Surrogate-model predictions for possibly hypothetical materials (not calculations)

FeMn2O6 [P-31m]; ML-r2SCAN; transverse sound speed: 4.43 km/s
Al3 Ca2 Rh7 [P2/m]; ML-r2SCAN; transverse sound speed: 2.97 km/s
Ag1 Cr1 S3 Sn1 [Cmcm]; ML-r2SCAN; transverse sound speed: 2.22 km/s
BaCa2Sb [P4mm]; ML-r2SCAN; transverse sound speed: 2.17 km/s
Au6 La1 Ti1 [P4/mmm]; ML-r2SCAN; transverse sound speed: 1.28 km/s
Co1 In6 Mn2 O18 Sn3 [P1]; ML-r2SCAN+U; transverse sound speed: 3.12 km/s
Y3HfGa3Ca2 [P-62m]; ML-r2SCAN; transverse sound speed: 2.52 km/s
Ga3 Mg1 Zr12 [P4/mmm]; ML-r2SCAN; transverse sound speed: 2.86 km/s